Approximate values: calculated results with some random noise added.

Turning to magnesium occupying Ge or Si lattice sites at the interface of germanium on (110)-oriented silicon (1.59×10¹⁴ per cm²), the approximate r2SCAN energy relative to the main interface site (in place of Si, in the fifth atomic layer of Si) amounts to about 0.94 eV.
Modelling antimony replacing silicon at site 2 (surrounded by 3 Ge and 1 Si) in atomic layer 5 of sample 4 of an amorphous Ni0.50(Si,Ge)0.50 contact on Si0.5Ge0.5 with approximate r²SCAN (VASP, relaxed, k points: 4, spin orbit: False), one finds that the segregation energy from the bulk is -0.64 eV.
Approximate r²SCAN (VASP, relaxed) predicts the segregation energy from the bulk for selenium incorporated in the film on the Si site surrounded by 4 Ti and 2 Si atoms (site 2) in wide sample 3 of silicon contacted with amorphous Ti0.50Si0.50 to be about -1.9 eV.
Our approximate r²SCAN (VASP, on a learned potential's structure, cutoff ev: 450, mesh ang: 32, semicore: True) estimate of the segregation energy per defect for the H-doped W Σ13(134) GB (interstitial site 2) is -1.26 eV.
Using approximate HSE06, we find that the binding energy (positive if they attract) (between neutral defects) for the (Ge_Al + Mg_Al) complex in AlN is about 4.7 eV.
The partition energy (inside Ge less inside Si0.25Ge0.75) for Te in place of Ge or Si at the interface of Ge on Si0.25Ge0.75(001) (1.59×10¹⁴ per cm²) (remark: the alloy is an ordered stand-in), according to approximate r2SCAN, is about 0.0 eV.
The approximate HSE06 value of the binding energy (positive if they attract) (between neutral defects) for Ge on Zr's site next to La on Zr's site in monoclinic ZrO2 (P21/c) is 0.91 eV.
Entry for Mg on Al's site next to Mg on Al's site in rhombohedral LaAlO3 (R-3c) (remark: the host may rearrange around Mg_Al–Mg_Al(+2); the host may rearrange around Mg_Al–Mg_Al(+1)): approximate HSE06 transition level above valence band (+2/+1) = 0.5 eV.
The approximate r²SCAN (Ansatz, unrelaxed, k points: 4) functional places the segregation energy from the bulk for the As-doped a-Ti0.50Si0.50/Si contact (sample 26, dopant on Si site 4 in plane 4, with 4 Si neighbors) at about -0.49 eV.
The segregation energy (from the interior of In0.5Al0.5As) that approximate r2SCAN assigns to S in place of As or P at the interface of In0.5Al0.5As on InP(001) (0.72×10¹⁴ per cm²) is -0.11 eV.
With the approximate r2SCAN functional, the free energy of segregation to grain boundaries for arsenic in molybdenum at 700 K works out to -1.16 eV.
Within approximate HSE06, the energy relative to the main interface site (in place of Si, in the interior of Si) for an interfacial Bi_Ge or Bi_Si defect in the Si0.5Ge0.5/Si(110) heterostructure (1.19×10¹⁴ per cm²) (remark: the alloy is an ordered stand-in) comes to about 0.0 eV.
For the electron barrier from the lower sheet into the upper for a HfNI/ZrS3 heterobilayer, the approximate r²SCAN+rVV10 with HSE06 band edges value is 0.6 eV.
For the segregation energy from the bulk for In for Si in plane 2 (site 4, with 1 Ti and 4 Si as neighbours) at a contact of amorphous Ti0.50Si0.50 on Si, sample 4, the approximate r²SCAN (VASP, relaxed) value is -1.0 eV.
For the (Bi_Ge + Ga_Ge) complex in Ge, we find the approximate HSE06 binding energy (positive if they attract) (between neutral defects) to be 0.94 eV.
The approximate HSE06 value of the binding energy (positive if they attract) (between neutral defects) for a vacancy of O next to a vacancy of O in ZrSiO4 (I41/amd) is about 0.40 eV.
